# Approximate values from a learned model (not simulated directly)

the AuZn/BP(001) interface was studied in ML-r2SCAN, where its interfacial energy σ equals 0.91 J/m2. A vacant P site in AgScP2Te6 (P-31c) was studied in ML-r2SCAN+rVV10 with HSE06 band edges (remark: further charges may be stable), where its (0/+1) donor level above the valence band equals 0.69 eV. Within ML-r2SCAN, non-crystalline Co0.71Mo0.11Si0.18 (remark: a learned potential made the glass) is found to have a material density of 8.34 g cm⁻³. bilayer HfSe2Cl2 was studied in ML-r2SCAN+rVV10 (remark: this method failed a lab check), where its work of adhesion equals 0.234 J/m2. Within ML-r2SCAN, HfCo2SiB (I4mm) is found to have an estimated band gap E_g of 0.00 eV. a hexagonal C(0001) contact on tetragonal BaCu2O2(001) was studied in ML-r2SCAN+rVV10 with HSE06 band edges (remark: this method failed a lab check), where its Φ_Bn equals 1.84 eV. MnCu4Zn (C2/m) was studied in ML-r2SCAN, where its plasma energy equals 5.73 eV. Within ML-r2SCAN, LaAl3Te6 (Fmm2) is found to have a conduction-band effective mass of 0.56 m_0. The (201) facet of zinc dioxide (ZnO2) (Pa-3) (from the bulk band edges) was studied in ML-HSE06, where its IP equals 6.69 eV. Within ML-HSE06 with spin–orbit coupling, In0.5625Ga0.4375P/Al0.8125Ga0.1875Sb on InP(110) (remark: this method failed a lab check) is found to have a valence band offset ΔE_v (positive if lower in Al0.8125Ga0.1875Sb) of -0.88 eV. MgAl3As3S (Pmn2_1) was studied in ML-HSEsol, where its electronic dielectric constant equals 6.84. the interface of K0.5Na0.5Nb0.5Sb0.5O3 with NaTa0.5Sb0.5O3 (substrate: LaGaO3(001)) was studied in an ML model of a dielectric-dependent hybrid with spin–orbit coupling (remark: this method failed a lab check), where its valence band offset ΔE_v (positive if lower in NaTa0.5Sb0.5O3) equals 0.15 eV. Si0.88Nb0.12O2.06 glass was studied in ML-r2SCAN+rVV10 (remark: a learned potential made the glass), where its formation energy equals -2.96 eV/atom. Within ML-HSE06, Li10N3Cl (P-4m2) is found to have an electronic dielectric constant of 4.14. Within ML-r2SCAN, Sr2GaAsN (P2_1/m) is found to have a formation energy of -0.92 eV/atom. a cubic NaF(100)/orthorhombic Ca2Si(001) heterostructure was studied in ML-r2SCAN+rVV10 with HSE06 band edges, where its valence band offset ΔE_v (positive if lower in Ca2Si) equals -6.97 eV.